# Values estimated by a neural network for materials that may not exist (not first-principles results)

ML-r2SCAN+rVV10 gives 1L MoSi₂N₄/Td-WTe₂ a unrelaxed work of separation of 0.26 J/m².
ML-r2SCAN meta-GGA predicts that Sr12PtAg5 in Immm has an estimated band gap of 0.00 eV.
ML-r2SCAN+rVV10 with HSE06 band edges predicts that orthorhombic FeAl₆(100) deposited on trigonal HfS₂(0001) (remark: this method failed a lab check) has an electron barrier of 0.21 eV.
ML-r2SCAN+rVV10 predicts that 1L PtTe₂/IrO₂(110) has a unrelaxed work of separation of 1.19 J/m².